| formula | space group | case | functional | remark | VBM depth below vacuum [eV] |
|---|---|---|---|---|---|
| YGaTiO$_5$ | C2/c | (110) slab, from the bulk band edges | ML-DFT-r2SCAN | - | 6.9 |
| ordered Hf$_{0.75}$Ti$_{0.25}$O$_2$ | P$\bar{4}$3m | (210) slab, from the bulk band edges | ML-DFT-HSE06 | - | 7.9 |
| AgHoW2O8 | C2/c | (100) surface, from the bulk band edges | ML-DFT-HSE06 | 4f levels left out | 6.1 |
| CaIrSi2O7 | Cmcm | (010) surface, from the bulk band edges | ML-DFT-HSE06 | - | 5.4 |
| Ca3GaGeN5 | P21 | (301) surface, from the bulk band edges | ML-DFT-HSE06 | - | 4.0 |
| SnTe$_2$S$_6$ | C2/m | (100) slab, from the bulk band edges | ML-r²SCAN+rVV10 | - | 6.0 |
| TeO2 | P212121 | (011) surface, from the bulk band edges | ML-r²SCAN+rVV10 | - | 6.4 |
| ZnIrSbS$_2$ | Pca2$_1$ | (100) slab, from the bulk band edges | ML-DFT-r2SCAN | - | 5.4 |
| BaMo(PO$_4$)$_2$ | P$\bar{1}$ | (110) slab, from the bulk band edges | ML-r²SCAN+U | - | 6.3 |
| Ca$_2$TiB$_2$O$_7$ | P$\bar{4}$2$_1$m | (100) slab, from the bulk band edges | ML-DFT-HSE06 | - | 7.1 |
| NbSiF$_6$ | R$\bar{3}$ | (11$\bar{2}$0) slab, from the bulk band edges | ML-DFT-HSE06 | - | 6.1 |
| PtP$_2$ | P2$_1$/c | (001) slab, from the bulk band edges | ML-DFT-r2SCAN | - | 5.6 |